Surrogate-model predictions

B27-TiB (101) deposited on hexagonal Nd (0001); ML-predicted r²SCAN+rVV10; interfacial work of separation: 2.94 J m-2
R-3m Ti8C5(01-12) on P63mc CdS(10-10); ML-predicted r²SCAN+rVV10 (remark: this method failed a lab check: work of separation); interfacial work of separation: 1.6 J m-2
fcc Co (111) deposited on rhombohedral MgTiO3 (0001); ML-predicted r²SCAN+rVV10 (remark: this method failed a lab check: work of separation); interfacial work of separation: 0.82 J m-2
hexagonal Li3As (0001) deposited on monoclinic BaTi2O5 (001); ML-predicted r²SCAN+rVV10; interfacial work of separation: 0.77 J m-2